Estimates from a network trained on simulations for real and hypothetical materials (not simulated directly):

ML-r2SCAN with HSE06 band edges predicts that β-Ga2O3(100) contacted by RuO2 (remark: this method failed a lab check) has an electron Schottky barrier of 1.75 eV.